ML-r²SCAN gives the (001) surface of MnNi6Al [P4/mmm] a surface energy σ of 2.4 J m-2.